Learned estimates of DFT results for materials that may not exist (not simulated directly)

CuBr(110) deposited on AgAlTe2(101) by ML-r²SCAN+rVV10 (remark: this method failed a lab check) -> ideal work of separation 0.41 J/m2
BaH2(001) deposited on ZrOS(100), fit 3 by ML-r²SCAN+rVV10 (remark: this method failed a lab check) -> ideal work of separation 1.74 J/m2
P63/mmc WSe2(0001) on Cmcm CrB(021) by ML-r²SCAN+rVV10 (remark: this method failed a lab check) -> ideal work of separation 1.26 J/m2
KAlF4(001) deposited on MgS(100) by ML-r²SCAN+rVV10 (remark: this method failed a lab check) -> ideal work of separation 0.16 J/m2
MoN(10-10) deposited on Li3Sb(100) by ML-r²SCAN+rVV10 (remark: this method failed a lab check) -> ideal work of separation 1.66 J/m2
PtCoO2(01-12) deposited on CaH2(001), fit 3 by ML-r²SCAN+rVV10 (remark: this method failed a lab check) -> ideal work of separation 1.63 J/m2
SnTe(111) deposited on Sb2Te3(0001) by ML-r²SCAN+rVV10 (remark: this method failed a lab check) -> ideal work of separation 0.38 J/m2
LiZn(100) deposited on AlInAs2(001) [zincblende (100)] by ML-r²SCAN+rVV10 (remark: this method failed a lab check) -> ideal work of separation 1.36 J/m2
Ti3Al(0001) deposited on Zn(0001) by ML-r²SCAN+rVV10 (remark: this method failed a lab check) -> ideal work of separation 2.82 J/m2
cubic CdS(111)A deposited on Ba3As2O8(0001) by ML-r²SCAN+rVV10 (remark: this method failed a lab check) -> ideal work of separation 0.62 J/m2
LaCu2(10-11) deposited on RbSmS2(10-14) by ML-r²SCAN+rVV10 (remark: this method failed a lab check) -> ideal work of separation 0.94 J/m2
YbSi2(11-21) deposited on InN(10-10) by ML-r²SCAN+rVV10 (remark: this method failed a lab check) -> ideal work of separation 2.15 J/m2
R-3m Sb2Te3(0001) on R-3m Sb(0001) by ML-r²SCAN+rVV10 (remark: this method failed a lab check) -> ideal work of separation 0.37 J/m2
I-42m Cu2ZnSiTe4(110) on Fd-3m Gd2Ti2O7(100) by ML-r²SCAN+rVV10 (remark: this method failed a lab check) -> ideal work of separation 0.71 J/m2
P-31c Ti6O(10-10) on P212121 BaSiO3(001) by ML-r²SCAN+rVV10 (remark: this method failed a lab check) -> ideal work of separation 1.29 J/m2
Ba2In2O5(100) deposited on Zr2Ni(110) by ML-r²SCAN+rVV10 (remark: this method failed a lab check) -> ideal work of separation 4.41 J/m2